# Estimates from a network trained on simulations for possibly hypothetical materials (not first-principles results)

compound	symmetry	functional	result
barium bromide chloride	P4/nmm, tetragonal	ML-r²SCAN and HSE06	high-frequency dielectric constant ε_∞ 3.2
Gd₃NdGe₄O₁₄	R3̄m, rhombohedral	ML-HSE06, on the structure from r²SCAN	high-frequency dielectric constant ε_∞ 4.0
Tl2Ga5Sb3O13	Pmm2	ML-r²SCANh	high-frequency dielectric constant ε_∞ 3.8
Ba₂FeB₂Se₆	P1̄, triclinic	ML-r²SCAN+U and HSE06	high-frequency dielectric constant ε_∞ 5.5
InTl₃AlP₅	P4̄3m, cubic	ML-r2SCAN	electronic contribution to the dielectric constant from r2SCAN 13
SrTiO3	R-3	ML-HSE06, on the structure from r²SCAN	ε_∞ (HSE06) 4.0
WPb₃O₆	R3̄, rhombohedral	ML-HSE06	high-frequency dielectric constant ε_∞ 5.3
LaMgTaSeS4	P1	ML-r2SCAN	high-frequency dielectric constant ε_∞ 9
Ag₃Co₃GaIn₂Cl₁₈	Cm, monoclinic	ML-r²SCAN+U and HSE06	high-frequency dielectric constant ε_∞ 3.2
CuSbTeSe	Cc	ML-r²SCAN and r²SCAN+rVV10	high-frequency dielectric constant ε_∞ 21
PtMgTl₂O₆	P2₁/c, monoclinic	ML-r2SCAN	high-frequency dielectric constant ε_∞ 6.9
CdMgTe₂	Pmc2₁, orthorhombic	ML-HSE06	high-frequency dielectric constant ε_∞ 5.8